ML estimates for materials that may not exist.

| formula | symmetry | functional | average elastic wave velocity vm [km s⁻¹] |
|---|---|---|---|
| rubidium scandium bromide Rb3Sc2Br9 | R-3c | ML-r2SCAN+rVV10 | 1.54 |
| CsCaSi28Sb3As2 | Cmmm | ML-r2SCAN+rVV10 | 3.81 |
| lanthanum niobium germanide LaNb3Ge | I4mm | ML-r²SCAN | 2.44 |
| LaMg2Sn intermetallic | R-3m | ML-r²SCAN | 2.71 |
| cobalt zirconium nitride CoZrN2 | P63/mmc | ML-r²SCAN | 4.08 |
| Sc2Ca6Ru | Fm-3m | ML-r²SCAN | 2.42 |
| mercury gallium sulfide HgGa4S7 | C2/c | ML-r²SCAN | 2.47 |
| La2HSr | Cmcm | ML-r2SCAN+rVV10 | 1.94 |
| DyRh2B2N | I4/mmm | ML-r²SCAN | 3.34 |
| OY2Ir3 | P4/mmm | ML-r²SCAN | 2.60 |
| rubidium gold fluoride Rb6AuF12 | P-1 | ML-r²SCAN | 1.62 |
| hafnium gallium ruthenium silicide HfGaRuSi | F-43m | ML-r²SCAN | 2.08 |